Values estimated by a neural network for known or invented materials:

When V_Y in YAl4N5 (space group P63mc) is calculated with ML-r2SCAN with HSE06 band edges (remark: further charges may be stable), the (0/-1) defect level above the top of the valence band is 1.62 eV.

We ran ML-hybrid DFT (HSE06) on Mo_Li in KLi3Nb4O8 (space group P-3m1) (remark: further charges may be stable) and found that its (0/-1) defect level above the top of the valence band is 1.84 eV.

We ran ML-r2SCAN with HSE06 band edges on interstitial H in RbGaCr2O8 (space group C2/m) (remark: further charges may be stable) and found that its (0/-1) defect level above the top of the valence band is 3.81 eV.

When V_Mg in Mg2ZnGeTe3S (space group Cm) is calculated with ML-r2SCAN+rVV10 with HSE06 band edges (remark: further charges may be stable), the (0/-1) defect level above the top of the valence band is 0.20 eV.

When Sn vacancy in Sr4HfSn5O16 (space group Cm) is calculated with ML-hybrid DFT (HSE06) (remark: further charges may be stable), the (0/-1) defect level above the top of the valence band is 1.94 eV.

We ran ML-r2SCAN with HSE06 band edges on Li_Ca in Ca4TiN4 (space group P-1) (remark: further charges may be stable) and found that its (0/-1) defect level above the top of the valence band is 0.47 eV.

We ran ML-hybrid DFT (HSE06) on Li on Cd's site in CdCN2 (space group R-3m) (remark: further charges may be stable) and found that its (0/-1) defect level above the top of the valence band is 0.11 eV.

When Fe_Ge in post-titanite CaGe2O5 is calculated with ML-r2SCAN with HSE06 band edges (remark: further charges may be stable), the (0/-1) defect level above the top of the valence band is 2.45 eV.

When Mg_Ga in Ca6GaN5 (space group P63/mcm) is calculated with ML-hybrid DFT (HSE06) (remark: further charges may be stable), the (0/-1) defect level above the top of the valence band is 0.62 eV.

When Hf_Al in GaAlO3 (space group R32) is calculated with ML-r2SCAN with HSE06 band edges (remark: further charges may be stable), the (0/-1) defect level above the top of the valence band is 6.15 eV.

When Te_As in BeGeAs2 (space group I-42d) is calculated with ML-hybrid DFT (HSE06) (remark: further charges may be stable), the (0/-1) defect level above the top of the valence band is 1.44 eV.

We ran ML-r2SCAN+rVV10 with HSE06 band edges on O_S in Ba2P2S6 (space group P21/c) (remark: further charges may be stable) and found that its (0/-1) defect level above the top of the valence band is 3.80 eV.

We ran ML-hybrid DFT (HSE06) on Cl_O in Hg3WO4 (space group C2/c) (remark: further charges may be stable) and found that its (0/-1) defect level above the top of the valence band is 1.68 eV.

We ran ML-r2SCAN with HSE06 band edges on N_O in ABW-type RbAlSiO4 (remark: further charges may be stable) and found that its (0/-1) defect level above the top of the valence band is 3.31 eV.

We ran ML-hybrid DFT (HSE06) on V_O in BaZnO2 (space group Pbca) (remark: further charges may be stable) and found that its (0/-1) defect level above the top of the valence band is 3.95 eV.

When a vanadium-on-Ge substitution in GeSe2 (space group P21/c) is calculated with ML-r2SCAN+rVV10 with HSE06 band edges (remark: further charges may be stable), the (0/-1) defect level above the top of the valence band is 1.58 eV.

When P_Si in Ga2SiS (space group I-42d) is calculated with ML-hybrid DFT (HSE06) (remark: further charges may be stable), the (0/-1) defect level above the top of the valence band is 1.89 eV.

We ran ML-hybrid DFT (HSE06) on S on F's site in KSr2BiF8 (space group I4/mmm) (remark: further charges may be stable) and found that its (0/-1) defect level above the top of the valence band is 2.91 eV.

We ran ML-hybrid DFT (HSE06) on Si_P in AgP15 (space group P-1) (remark: further charges may be stable) and found that its (0/-1) defect level above the top of the valence band is 0.68 eV.

When Ge_P in MgSiP2 (space group I-42d) is calculated with ML-hybrid DFT (HSE06) (remark: further charges may be stable), the (0/-1) defect level above the top of the valence band is 1.20 eV.

We ran ML-r2SCAN with HSE06 band edges on interstitial O in Sc2AlGaO6 (space group P1) (remark: further charges may be stable) and found that its (0/-1) defect level above the top of the valence band is 2.96 eV.

When Mg_Sb in Ba2MgSb2 (space group Ibam) is calculated with ML-r2SCAN+rVV10 with HSE06 band edges (remark: further charges may be stable), the (0/-1) defect level above the top of the valence band is 1.04 eV.

We ran ML-r2SCAN+rVV10 with HSE06 band edges on N_Te in KTl8YTe6 (space group P-6m2) (remark: further charges may be stable) and found that its (0/-1) defect level above the top of the valence band is 0.01 eV.

When Sm_U in K2UO4 (space group I4/mmm) is calculated with ML-r2SCAN with HSE06 band edges (remark: further charges may be stable; 4f levels left out), the (0/-1) defect level above the top of the valence band is 1.25 eV.